# A fitted model's guesses for known or invented materials

We ran ML-r2SCAN+rVV10 on amorphous C50H35Si15 at 2.106 g/cm³ (remark: a learned potential made the glass) and found that its formation energy is 0.2 eV/atom.